Surrogate-model predictions

Fe<sub>59</sub>P<sub>11</sub>Si<sub>18</sub>Al<sub>12</sub> amorphous alloy by ML-r2SCAN meta-GGA (remark: a learned potential made the glass; the modulus is about 15% above a fully relaxed glass's) => Young modulus 157 GPa
amorphous 38.9Ga<sub>2</sub>O<sub>3</sub>-55.6ZnO-5.6MgO (mol%) by ML-r2SCAN+rVV10 (remark: a learned potential made the glass) => Young modulus 100 GPa
amorphous 70La<sub>2</sub>O<sub>3</sub>-30Nb<sub>2</sub>O<sub>5</sub> (mol%) by ML-r2SCAN+rVV10 (remark: a learned potential made the glass) => Young modulus 79 GPa
amorphous Si55C35H10 at 2.301 g/cm³ by ML-r2SCAN+rVV10 (remark: a learned potential made the glass) => Young modulus 147 GPa
amorphous Sn53Ga35Zn12 oxide by ML-r2SCAN+rVV10 (remark: a learned potential made the glass) => Young modulus 126 GPa
amorphous Te70C17Mg13 oxide by ML-r2SCAN+rVV10 (remark: a learned potential made the glass) => Young modulus 46 GPa
amorphous Al47La41Mo12 oxide by ML-r2SCAN+rVV10 (remark: a learned potential made the glass) => Young modulus 90 GPa
amorphous lutetium boron oxynitride (B/(Lu+B) = 0.43, N/(N+O) = 0.06) by ML-r2SCAN+rVV10 (remark: a learned potential made the glass) => Young modulus 98 GPa
amorphous Cu48Hf41Ti11 oxide by ML-r2SCAN+rVV10 (remark: a learned potential made the glass) => Young modulus 114 GPa
amorphous 67.3SnO<sub>2</sub>-30.6WO<sub>3</sub>-2In<sub>2</sub>O<sub>3</sub> (mol%) by ML-r2SCAN+rVV10 (remark: a learned potential made the glass) => Young modulus 91 GPa
a-Zr<sub>0.48</sub>Sr<sub>0.33</sub>Al<sub>0.13</sub>La<sub>0.06</sub>O<sub>0.821</sub>N<sub>0.503</sub> by ML-r2SCAN+rVV10 (remark: a learned potential made the glass) => Young modulus 92 GPa
Fe<sub>48</sub>Co<sub>36</sub>Ta<sub>16</sub> amorphous alloy by ML-r2SCAN meta-GGA (remark: a learned potential made the glass; the modulus is about 15% above a fully relaxed glass's) => Young modulus 161 GPa
Ti<sub>58</sub>Y<sub>42</sub> amorphous alloy by ML-r2SCAN meta-GGA (remark: a learned potential made the glass; the modulus is about 15% above a fully relaxed glass's) => Young modulus 51 GPa
a-Si<sub>89</sub>C<sub>11</sub> (2.560 g/cc) by ML-r2SCAN+rVV10 (remark: a learned potential made the glass) => Young modulus 140 GPa
amorphous 69.8Nb<sub>2</sub>O<sub>5</sub>-18.9Ta<sub>2</sub>O<sub>5</sub>-11.3TiO<sub>2</sub> (mol%) by ML-r2SCAN+rVV10 (remark: a learned potential made the glass) => Young modulus 71 GPa
amorphous 53BaO-47CaO (mol%) by ML-r2SCAN+rVV10 (remark: a learned potential made the glass) => Young modulus 45 GPa